Surrogate-model predictions

Calculations on P-Ti3AlC(110)/hexagonal AuSn(10-10) with estimated r2SCAN+rVV10 yield a work of separation of 3.56 J/m².
Calculations on cubic V3Sb(100)/hexagonal rhenium(10-11) with estimated r2SCAN+rVV10 yield a work of separation of 5.18 J/m².
Calculations on FeSi-type PdGa(100)/hexagonal CaIn2P2(0001) with estimated r2SCAN+rVV10 (remark: this method failed a lab check: work of separation) yield a work of separation of 1.99 J/m².
With estimated r2SCAN+rVV10, we obtain for rock-salt ThGe(100)/L12 NbRh3(100) a work of separation of 3.71 J/m².
With estimated r2SCAN+rVV10, we obtain for delafossite PtCoO2(01-12)/tetragonal silver tetrafluoroaurate (101) (remark: this method failed a lab check: work of separation) a work of separation of 1.38 J/m².
With estimated r2SCAN+rVV10, we obtain for the gold(001)/Co-terminated cobalt monosilicide (111) interface (remark: this method has passed no lab check, and failed one on pairs that react) a work of separation of 2.63 J/m².
With estimated r2SCAN+rVV10, we obtain for hexagonal NbAu2(10-11)/rhombohedral cesium dichloroiodide (10-11) (remark: this method failed a lab check: work of separation) a work of separation of 1.78 J/m².
Calculations on cubic cobalt(II,III) oxide (100)/orthorhombic cobalt sulfarsenide (010) with estimated r2SCAN+rVV10 yield a work of separation of 2.17 J/m².